Learned estimates of DFT results for materials that may not exist (not calculations):

Calculations on orthorhombic MgCr6Ge6 (space group Amm2) with ML-r²SCAN yield a mean interband ε2 from 800 to 2500 nm of 29.

With ML-r²SCAN, we obtain for monoclinic Y12Mg12Al4Zn3Fe (space group P2) a mean interband ε2 from 800 to 2500 nm of 44.

Calculations on orthorhombic Sr5Th4InGa4Ge6 (space group Cmcm) with ML-r²SCAN yield a mean interband ε2 from 800 to 2500 nm of 21.

Calculations on orthorhombic La6Sb6As3Pd10Au4 (space group Immm) with ML-r²SCAN yield a mean interband ε2 from 800 to 2500 nm of 27.

With ML-r²SCAN, we obtain for Zn3Ga3Co6Mo3Pt (space group R3m) a mean interband ε2 from 800 to 2500 nm of 33.

With ML-r²SCAN, we obtain for orthorhombic Pu4TeSe7 (space group Pmma) a mean interband ε2 from 800 to 2500 nm of 16.

Calculations on hexagonal Co3Pd (space group P63/mmc) with ML-r²SCAN yield a mean interband ε2 from 800 to 2500 nm of 38.

With ML-r²SCAN, we obtain for orthorhombic Er3InN (space group Cmc21) a mean interband ε2 from 800 to 2500 nm of 16.

With ML-r²SCAN, we obtain for Y2Sc2GeTeSeS (space group P3m1) a mean interband ε2 from 800 to 2500 nm of 13.

With ML-r²SCAN, we obtain for W12In2AlCr (space group Pmmm) a mean interband ε2 from 800 to 2500 nm of 47.

With ML-r²SCAN, we obtain for tetragonal Sr2LuAg2Al7 (space group P4mm) a mean interband ε2 from 800 to 2500 nm of 30.

With ML-r²SCAN+rVV10, we obtain for monoclinic Sn2Hg3Bi6Pb (space group Pm) a mean interband ε2 from 800 to 2500 nm of 66.

Calculations on cubic Cu3ZrTe4 (space group P-43m) with ML-r²SCAN+rVV10 yield a mean interband ε2 from 800 to 2500 nm of 4.

Calculations on orthorhombic Sc2PtRh2 (space group Immm) with ML-r²SCAN yield a mean interband ε2 from 800 to 2500 nm of 34.

With ML-r²SCAN, we obtain for orthorhombic La3Ru3Zn (space group Cmcm) a mean interband ε2 from 800 to 2500 nm of 41.

Calculations on Ca8Ti3In5Pd3Rh5 (space group I-4m2) with ML-r²SCAN yield a mean interband ε2 from 800 to 2500 nm of 35.

With ML-r²SCAN, we obtain for CaPd4In2 (space group P42/mnm) a mean interband ε2 from 800 to 2500 nm of 34.

With ML-r²SCAN, we obtain for Pd3Sn2Po2 (space group I213) a mean interband ε2 from 800 to 2500 nm of 51.

With ML-r²SCAN, we obtain for tetragonal Al2Pd3Au (space group P4mm) a mean interband ε2 from 800 to 2500 nm of 26.

With ML-r²SCAN, we obtain for tetragonal Mg2Au9Zn (space group P4/mmm) a mean interband ε2 from 800 to 2500 nm of 20.

With ML-r²SCAN, we obtain for orthorhombic YNiIn4 (space group Cmcm) a mean interband ε2 from 800 to 2500 nm of 44.

Calculations on orthorhombic PdAu5Al6 (space group Immm) with ML-r²SCAN yield a mean interband ε2 from 800 to 2500 nm of 37.

With ML-r²SCAN, we obtain for hexagonal Al4Ir9Rh3 (space group P-6) a mean interband ε2 from 800 to 2500 nm of 61.

Calculations on Zr2BeGeTe (space group P-6m2) with ML-r²SCAN+rVV10 yield a mean interband ε2 from 800 to 2500 nm of 30.